Properties predicted by machine learning (not simulated directly)

ML-DFT (r2SCAN) run on potassium scandium pyrophosphate (P2₁/c) finished: B_0 = 48 GPa